Machine-learning estimates for possibly hypothetical materials (not calculations):

CsRb6Ga7S14 in R-3 was studied in ML-HSE, where its estimated band-gap energy equals 3.79 eV. Within ML-HSE, LaGaSe3 in Pnma is found to have an estimated band-gap energy of 1.24 eV.